Estimates, from a fitted model

Columns: ML-estimated energy gap [electron volts]; ML-estimated Vickers hardness H_V [gigapascals]; ML-estimated bulk modulus K [gigapascals]; ML-estimated formation energy [eV/atom]; ML-estimated volume per atom [Å³]
Mg5B3O9Cl is 6.28 6.8 112 -2.9 10.7
RbMgSb is 1.00 1.75 23.6 -0.67 34
KN4Ag11O16 is 2.53 1.08 45.5 -0.29 14.1
CoBrO is 2.49 3.95 32.1 -0.9 17.7
Ga0.72Sb1.28Te0.006 is 0.54 3.37 47.5 -0.16 28
RbMgP is 1.83 2.60 30.1 -0.80 27
K2PdAs4O12 is 2.45 4.08 42.1 -1.5 14.9
CoInO2 [R-3m] is 1.54 6.2 156 -1.5 12.2